Neural-network predictions for real and hypothetical materials (not first-principles results):

* Ba2MgSn2 in C2/m: ML-r2SCAN interband ε2 (2 eV) 20.1
* RbAg3Zn4F12 (rubidium silver zinc fluoride) in #204: ML-r2SCAN + SOC valence spin splitting coefficient α 0.0000 eV Å